compound, symmetry, system, method, result
Mg2InNbN4, Pmn2_1, at 300 K, ML-r²SCAN, isotopically pure lattice thermal conductivity 38 W/(m K)
Sr3Cd7Ru15O47, Ibca, at 300 K, ML-r²SCAN, isotopically pure lattice thermal conductivity 2.39 W/(m K)
Li8PbSe6, R-3, at 300 K, ML-r²SCAN, isotopically pure lattice thermal conductivity 1.57 W/(m K)
La4N2Te3, C2/m, at 300 K, ML-r²SCAN+rVV10, isotopically pure lattice thermal conductivity 2.47 W/(m K)
Ag2Pb2O3, I213, temperature: 300, ML-r²SCAN, mean lattice thermal conductivity with one isotope of each element at 300 K by the Boltzmann equation in r2SCAN 1.03 W/(m K)
Ba2SiSb4, I-42d, -, ML-r²SCAN, mean lattice thermal conductivity with one isotope of each element at 300 K by the Boltzmann equation in r2SCAN 0.62 W/(m K)
MgBeS2, I-42d, temperature: 300, ML-r²SCAN+rVV10, mean lattice thermal conductivity with one isotope of each element at 300 K by the Boltzmann equation in r2SCAN 24.4 W/(m K)
NaLi2Al21N18O6, P-1, temperature: 300, ML-r²SCAN, mean lattice thermal conductivity with one isotope of each element at 300 K by the Boltzmann equation in r2SCAN 34 W/(m K)
KRbAc5Y5S16, R3, at 300 K, ML-r²SCAN+rVV10, isotopically pure lattice thermal conductivity 1.55 W/(m K)
Ca3HgTi4O12, P21/m, -, ML-r²SCAN, mean lattice thermal conductivity with one isotope of each element at 300 K by the Boltzmann equation in r2SCAN 2.41 W/(m K)
CsKSe2, Pmmn, at 300 K, ML-r²SCAN+rVV10, isotopically pure lattice thermal conductivity 0.69 W/(m K)
NdBeCd3GeP5, I-42d, -, ML-r²SCAN, mean lattice thermal conductivity with one isotope of each element at 300 K by the Boltzmann equation in r2SCAN 2.98 W/(m K)
Sc2Bi2Th5O10, I4/mmm, temperature: 300, ML-r²SCAN, mean lattice thermal conductivity with one isotope of each element at 300 K by the Boltzmann equation in r2SCAN 5.9 W/(m K)
Ag2Sc2SiS6, Cc, at 300 K, ML-r²SCAN, isotopically pure lattice thermal conductivity 0.70 W/(m K)
Cd3SeS2, Cc, -, ML-r²SCAN, mean lattice thermal conductivity with one isotope of each element at 300 K by the Boltzmann equation in r2SCAN 6.8 W/(m K)
TiGa2O5, C2, temperature: 300, ML-r²SCAN, mean lattice thermal conductivity with one isotope of each element at 300 K by the Boltzmann equation in r2SCAN 6.2 W/(m K)
La2In2Sn3O11, Cm, -, ML-r²SCAN, mean lattice thermal conductivity with one isotope of each element at 300 K by the Boltzmann equation in r2SCAN 2.51 W/(m K)
Bi2Te2O, R-3m, at 300 K, ML-r²SCAN+rVV10, isotopically pure lattice thermal conductivity 2.06 W/(m K)
GaSbSe, Pca2_1, temperature: 300, ML-r²SCAN+rVV10, mean lattice thermal conductivity with one isotope of each element at 300 K by the Boltzmann equation in r2SCAN 5.7 W/(m K)
AgCo(PO4)2, P21/m, at 300 K, ML-r²SCAN+U, isotopically pure lattice thermal conductivity 5.0 W/(m K)
Li2WO4, R-3, -, ML-r²SCAN, mean lattice thermal conductivity with one isotope of each element at 300 K by the Boltzmann equation in r2SCAN 3.3 W/(m K)
Sb4Te3Se3, R3m, at 300 K, ML-r²SCAN, isotopically pure lattice thermal conductivity 1.15 W/(m K)
β-SrGe(PO4)2, -, at 300 K, ML-r²SCAN, isotopically pure lattice thermal conductivity 3.5 W/(m K)
spinel Lu2CdSe4, -, temperature: 300, ML-r²SCAN, mean lattice thermal conductivity with one isotope of each element at 300 K by the Boltzmann equation in r2SCAN 4.0 W/(m K)